BiCr8Fe3Mg2O20 (F-43m, no. 216) by ML-HSE06 hybrid DFT -> estimated bandgap energy 2.50 eV
C12H12KO12Sm (C2221, no. 20) by ML-HSE06 hybrid DFT (remark: 4f levels left out) -> estimated bandgap energy 4.20 eV